Output of a DFT surrogate for known or invented materials (not simulated directly)

Calculations on the (101) facet of Na4PbO4 (sodium lead oxide) (P-1) with ML-DFT (r2SCAN) yield an E_vac − E_VBM of 4.7 eV.